Source of all values: a machine-learned model estimating the named method's output, not calculations or measurements. Some random noise has been added.

According to ML-r2SCAN+rVV10, the relaxed adhesion energy (work per area to split the interface, minimized over which surface keeps the impurity) for a layer of Ni(001) on a substrate of rutile-type RuO2(100) with 0.22 ML of H sandwiched between them (remark: this method has passed no lab check, and failed one on pairs that react) equals about 2.65 J/m².
For a system consisting of the S3V complex in Si after capturing C at an interstitial site, the ML-HSE06 attachment energy (one extra neutral interstitial joining a neutral cluster, positive if bound) is 1.3 eV.
For a system consisting of a vacant site bordered by three In in substitutional positions in germanium after capturing an extra Cr atom between lattice sites (remark: all defects neutral), the ML-HSE06 stepwise interstitial binding energy is about 2.0 eV.
Entry for the C3MgV cluster in germanium: ML-HSE06 total association energy (energy released when the vacancy and all dopants come together, all species neutral) = about 2.7 eV.
The predicted interstitial-to-cluster binding energy for one Mn atom in an interstitial position bound to a complex of one vacancy and four Zn on adjoining lattice sites in silicon (remark: all defects neutral), using ML-HSE06, is 2.1 eV.
The interstitial trapping energy (energy before capture minus energy after, neutral charge states throughout) obtained with ML-HSE06 for the defect in Ge made by adding Au at an interstitial site to the dopant-decorated vacancy Sn3V is about 3.34 eV.
